Estimates from a network trained on simulations for materials that may not exist:

NbAuCuCsTe4 (space group Pna2_1), Co incorporated on the Cu sublattice (Co_Cu); ML-r2SCAN with HSE06 band edges (remark: further charges may be stable); donor level (+/0) above E_v 0.36 eV
Tm2Ge2O7 (space group P4_12_12), Cl incorporated on the O sublattice (Cl_O); ML-r2SCAN+rVV10 with HSE06 band edges (remark: further charges may be stable; 4f levels left out); donor level (+/0) above E_v 4.38 eV
Bi2GeO5 (space group Cmc2_1), Cl incorporated on the O sublattice (Cl_O); ML-r2SCAN with HSE06 band edges (remark: further charges may be stable); donor level (+/0) above E_v 3.50 eV
ZrMgN2 (space group I4_1/amd), Li incorporated on the Mg sublattice (Li_Mg); ML-HSE06 hybrid DFT (remark: further charges may be stable); donor level (+/0) above E_v 0.01 eV